## ScPd3 on ZnO(10-10)
ML-r2SCAN results
areal energy density of the interface: -0.8 J/m²

## Sc2InN [No. 166], neutral missing N atom, under nitrogen-rich conditions
ML-r2SCAN results
formation enthalpy: 5.1 eV

## Sn4Zr3TiO12 [No. 63]
ML-HSE06 results
ε(0): 29

## K4I2O9 [No. 194]
ML-r2SCAN results
remark: without LO-TO splitting
highest-frequency Γ mode without LO–TO splitting: 820 cm⁻¹

## CuZn(110)/C-terminated Ti3AlC(111)
ML-r2SCAN+rVV10 results
remark: this method failed a lab check
interface separation energy: 3.3 J/m²

## Li2ZnSiSb2Se2 [No. 5], (100) surface plane
ML-r2SCAN results
surface energy γ: 0.3 J/m²

## largely disordered Al3Cd in contact with amorphous ZrO2
ML-r2SCAN results
remark: a learned potential made the glass; this method failed a lab check
effective work function (EWF): 3.6 eV

## PtCo2 [P63/mmc], (10-10) surface
ML-r2SCAN results
work function Φ: 4.9 eV

## AgGaTeS [No. 24]
ML-DD-RSH-CAM with spin-orbit coupling results
predicted band gap Eg: 1.8 eV

## BaPt2S3 [No. 92], La incorporated on the Ba sublattice, optimal growth conditions for forming the defect
ML-r2SCAN with HSE06 band edges results
remark: further charges may be stable
defect formation enthalpy with the Fermi energy at midgap: 1.1 eV

## Cr6Fe2Ge2B5 [No. 2]
ML-r2SCAN results
incompressibility: 173 GPa

## Mo4GaC2 [No. 63], (130) surface plane
ML-RPBE results
Cl adsorption energy (RPBE): -1.5 eV

## amorphous Te79Zn13Sb8 oxide
ML-r2SCAN+rVV10 results
remark: a learned potential made the glass
material density: 5.6 g/cm3

## NaCa2FeF8 [No. 14]
ML-r2SCAN+U results
me*: 48 mₑ

## a-(Al2O3)0.333(HfO2)0.453(ZrO2)0.213
ML-r2SCAN+rVV10 results
remark: a learned potential made the glass
material density: 6.1 g/cm3

## β-Al0.75In0.5Ga0.75O3–β-AlInxGa1−xO3 (x = 0.25) heterointerface (substrate: β-Ga2O3(010))
an ML model of a dielectric-dependent hybrid+SOC results
remark: this method failed a lab check
Ec(second layer) - Ec(first layer): 0.7 eV